Estimated by a model fitted to DFT

monoclinic Cu₂GeS₃(010)/rhombohedral LaAlO₃(112̄0) interface / surrogate r2SCAN+rVV10 / separation work 1.16 J/m^2
β-W(110)/fcc Al(111) interface / surrogate r2SCAN+rVV10 / separation work 4.23 J/m^2
Pm-3m ThRh3(111) on Pnma SrZnO2(001) / surrogate r2SCAN+rVV10 (remark: this method failed a lab check: work of separation) / separation work 1.88 J/m^2
B-terminated MgB₂(0001) with a Ba(110) overlayer / surrogate r2SCAN+rVV10 (remark: this method has passed no lab check, and failed one on pairs that react) / ideal work of separation (W_sep) 2.95 J/m^2